Zn3Ge9Mo10 (I4_1/amd, #141)
functional: ML-DFT-r2SCAN
Drude plasma frequency: 2.08 eV

Au4Ti (I4/m, #87)
functional: ML-DFT-r2SCAN
Drude plasma frequency: 2.98 eV

Ag3Ni16P8 (Imm2, #44)
functional: ML-r2SCAN, from the Fermi surface
average plasma frequency ω_p: 2.37 eV

Pd2Ir5GeB2 (P4/mbm, #127)
functional: ML-DFT-r2SCAN
Drude plasma frequency: 3.89 eV